Machine-learning estimates, not calculations

surrogate r2SCAN+rVV10 predicts that YNi$_{2}$(111) grown on SiC(110) [F$\bar{4}$3m] (remark: this method failed a lab check: work of separation) has a work of separation per unit area of 3.71 J/m^2.
surrogate r2SCAN+rVV10 gives Nb$_{3}$Pt(110) grown on AcH$_{2}$(110) a work of separation per unit area of 2.3 J/m^2.
surrogate r2SCAN+rVV10 gives ZnGa$_{2}$Se$_{4}$(100) grown on Li$_{2}$O(111) a work of separation per unit area of 0.19 J/m^2.
surrogate r2SCAN+rVV10 predicts that TbMg(100) grown on hexagonal Co(0001) has a work of separation per unit area of 3.3 J/m^2.
surrogate r2SCAN+rVV10 predicts that VIr$_{3}$(111) grown on Nb$_{6}$C$_{5}$(11$\bar{1}$) has a work of separation per unit area of 3.89 J/m^2.
surrogate r2SCAN+rVV10 gives Ta$_{2}$Te$_{3}$(20$\bar{1}$) grown on Pd(111) a work of separation per unit area of 1.56 J/m^2.
surrogate r2SCAN+rVV10 gives Rb$_{2}$PtS$_{2}$(011) grown on Bi$_{2}$Se$_{3}$(0001) a work of separation per unit area of 0.35 J/m^2.
surrogate r2SCAN+rVV10 predicts that Ti(10$\bar{1}$0) grown on Ta$_{5}$Si$_{3}$(211) has a work of separation per unit area of 4.51 J/m^2.
surrogate r2SCAN+rVV10 predicts that Ti$_{5}$Si$_{4}$(101) grown on Zr$_{2}$Si(001) has a work of separation per unit area of 4.05 J/m^2.
surrogate r2SCAN+rVV10 gives Immm Li2PdO2(001) on Fddd Ag2SO4(111) a work of separation per unit area of 0.86 J/m^2.
surrogate r2SCAN+rVV10 predicts that the N-ended TaN(11$\bar{2}$1) (ε-TaN type)–Ca(111) interface (remark: this method has passed no lab check, and failed one on pairs that react) has an interface separation energy of 2.64 J/m^2.
surrogate r2SCAN+rVV10 predicts that Hf$_{2}$Ge(211) grown on CsICl$_{2}$(01$\bar{1}$2) (remark: this method failed a lab check: work of separation) has a work of separation per unit area of 2.13 J/m^2.
surrogate r2SCAN+rVV10 gives Ru(0001) on RuSi(110) (caesium chloride structure) (remark: this method has passed no lab check, and failed one on pairs that react) an interface separation energy of 4.81 J/m^2.
surrogate r2SCAN+rVV10 predicts that P4/mbm Nb3Si2(100) on Pbam Ca2SnO4(010) (remark: this method failed a lab check: work of separation) has a work of separation per unit area of 2.73 J/m^2.
surrogate r2SCAN+rVV10 gives ThTe(110) grown on HfGeTe$_{4}$(010) (remark: this method failed a lab check: work of separation) a work of separation per unit area of 0.92 J/m^2.
surrogate r2SCAN+rVV10 predicts that NbAs(001) grown on ZrSe$_{3}$(001) (remark: this method failed a lab check: work of separation) has a work of separation per unit area of 2.28 J/m^2.